{"compound": "Ir₅Ta₄Ca", "space_group": "P4/mmm, no. 123", "method": "ML-DFT (r2SCAN)", "absorption cross section per unit volume of a small sphere in water from 400 to 700 nm [μm²/μm³]": 10.3}
{"compound": "Ga₃Rh₂Tb₃", "space_group": "Cmcm, no. 63", "method": "ML-DFT (r2SCAN)", "absorption cross section per unit volume of a small sphere in water from 400 to 700 nm [μm²/μm³]": 18.8}
{"compound": "In₄Au₃Sr", "space_group": "P4/mmm, no. 123", "method": "ML-DFT (r2SCAN)", "absorption cross section per unit volume of a small sphere in water from 400 to 700 nm [μm²/μm³]": 15.8}
{"compound": "Hf4SrAl", "space_group": "P4/mmm", "method": "ML-DFT (r2SCAN)", "absorption cross section per unit volume of a small sphere in water from 400 to 700 nm [μm²/μm³]": 15.9}